ML-r2SCAN predicts that CsSbF6 (Pmc21) has a vibrational free energy (298 K) of -4 meV/atom.